Estimates, from a fitted model

Columns: ML-estimated tensile modulus [GPa]; ML-estimated coefficient of thermal conductivity [W/(m K)]; ML-estimated formation enthalpy [eV/atom]
Fe₃.₅₇Ge₀.₄₃N₀.₈₆ (I4/mcm, #140) = 195 7.4 -0.10
MoNbV0.4Au0.6 = 225 13.7 -0.10
SrAs2O6 = 157 7.3 -2.05
Ti₅P₃ = 206 6.3 -1.22
Ni₀.₃₁Cu₀.₆₉ = 159 179 -0.01
LiHg2AsO4 = 53 1.37 -1.19
Ti₀.₃₁W₀.₆₉C = 520 32.1 -0.42
Ta0.54Ti0.3Al0.08In0.08 = 187 10.8 -0.15
Ta₀.₄₅₉F₀.₀₈₁Fe₀.₃Al₀.₁₆ = 255 4.44 -0.47
Ta₀.₇V₀.₃C = 505 26.0 -0.68
Hf₀.₁₄Ti₀.₈₆ = 120 17.5 -0.03
Ti₆GePbC₄ = 272 26.1 -0.83
Ti₆V₄C₆.₉₇F₀.₀₃N₃ = 452 21.7 -1.08
KMn(GeO₃)₂ = 99 3.18 -2.03
ReMo₃S₈ (P6̄m2, #187) = 97 47.3 -0.87
Sb₃Si₂ = 51 8.6 0.03
Fe2B0.85Ni0.15 = 262 18.1 -0.20
Mg2CrO3 = 261 8.4 -2.75
Hf₄ZrC₄N = 451 33.0 -1.30
Er₄CoHg = 82 0.85 -0.36
LaHo₂TaO₇ = 203 1.06 -3.73
V0.33W0.67 = 297 109 -0.04
Zr2.07Ni2Sn0.93 (P42/mnm) = 182 13.8 -0.65
Ta₀.₃₃Fe₀.₁₅₄Ru₀.₀₆₆Al₀.₄₅ = 268 6.5 -0.41